Neural-network predictions for real and hypothetical materials (not simulated directly).

ML-r²SCAN+rVV10 gives BaYS2F (space group P4/nmm) a m_h of 1.53 m_e. ML-r²SCAN+rVV10 predicts that Cu2Ga2Te3Se (space group C2) has a m_h of 0.43 m_e. ML-r²SCAN gives KCa2AtO6 (space group R3) a m_h of 13.5 m_e. ML-r²SCAN+rVV10 predicts that Cs3Rb3Sc2Br12 (space group P2_1) has a m_h of 11.5 m_e. ML-r²SCAN+rVV10 predicts that ScPdBi (space group F-43m) has a m_h of 0.300 m_e. ML-r²SCAN gives Ba4Y2Mg6O13 (space group Fmmm) a m_h of 2.10 m_e. ML-r²SCAN+rVV10 gives C8H8Cd2N16 (space group P2_1/c) a m_h of 5.8 m_e. ML-r²SCAN+rVV10 gives C8H11N3O4Zn (space group P-1) a m_h of 7.9 m_e. ML-r²SCAN+rVV10 gives Ba13Sn8Ge6As22 (space group I-42m) a m_h of 2.04 m_e. ML-r²SCAN gives KPH2S2 (space group C2/c) a m_h of 2.45 m_e. ML-r²SCAN+rVV10 gives Nb3Se8Br4 (space group P-1) a m_h of 4.3 m_e. ML-r²SCAN+rVV10 predicts that Cs3CeBi2S6 (space group P1) has a m_h of 45 m_e.